# Properties predicted by machine learning for known or invented materials (not calculations)

compound	functional	interfacial energy [J/m2]
VAu2 on CdZnTe2(001)	ML-DFT-r2SCAN	0.70